* Ta3Zr on amorphous Al2O3 with 4.5 O/nm² between them: ML-r2SCAN meta-GGA (remark: a learned potential made the glass) work of adhesion W_ad for rigid separation 2.63 J m⁻²
* a-ZrO2–Fe3Cd interface, with 7 interfacial O atoms per nm²: ML-r2SCAN meta-GGA (remark: a learned potential made the glass) work of adhesion W_ad for rigid separation 2.36 J m⁻²
* a-HfSiO4–crystalline Re interface: ML-r2SCAN meta-GGA (remark: a learned potential made the glass) work of adhesion W_ad for rigid separation 1.24 J m⁻²
* Ag3Ga on amorphous HfO2: ML-r2SCAN meta-GGA (remark: a learned potential made the glass) work of adhesion W_ad for rigid separation 0.67 J m⁻²
* BeMn on amorphous HfO2: ML-r2SCAN meta-GGA (remark: a learned potential made the glass) work of adhesion W_ad for rigid separation 3.03 J m⁻²
* a-Al2O3–Ta3Sc interface, with 2 interfacial O atoms per nm²: ML-r2SCAN meta-GGA (remark: a learned potential made the glass) work of adhesion W_ad for rigid separation 3.48 J m⁻²
* Re3Mo on amorphous HfSiO4: ML-r2SCAN meta-GGA (remark: a learned potential made the glass) work of adhesion W_ad for rigid separation 1.74 J m⁻²
* a-SiO2–Cd3Pd interface: ML-r2SCAN meta-GGA (remark: a learned potential made the glass) work of adhesion W_ad for rigid separation 0.13 J m⁻²
* a-Al2O3–Zr interface: ML-r2SCAN meta-GGA (remark: a learned potential made the glass) work of adhesion W_ad for rigid separation 3.53 J m⁻²
* a-ZrO2–Au3Pd interface, with 2 interfacial O atoms per nm²: ML-r2SCAN meta-GGA (remark: a learned potential made the glass) work of adhesion W_ad for rigid separation 1.79 J m⁻²
* a-HfSiO4–Ir3Sc interface, with 2 interfacial O atoms per nm²: ML-r2SCAN meta-GGA (remark: a learned potential made the glass) work of adhesion W_ad for rigid separation 2.23 J m⁻²
* a-ZrO2–Sc interface: ML-r2SCAN meta-GGA (remark: a learned potential made the glass) work of adhesion W_ad for rigid separation 5.16 J m⁻²
* crystalline HfTiN2 on amorphous ZrO2: ML-r2SCAN meta-GGA (remark: a learned potential made the glass) work of adhesion W_ad for rigid separation 2.58 J m⁻²
* a-SiO2–In3Ca interface: ML-r2SCAN meta-GGA (remark: a learned potential made the glass) work of adhesion W_ad for rigid separation 1.21 J m⁻²
* a-HfSiO4–CaHf interface: ML-r2SCAN meta-GGA (remark: a learned potential made the glass) work of adhesion W_ad for rigid separation 2.62 J m⁻²
* a-ZrO2–CuSi interface, with 4.5 interfacial O atoms per nm²: ML-r2SCAN meta-GGA (remark: a learned potential made the glass) work of adhesion W_ad for rigid separation 3.15 J m⁻²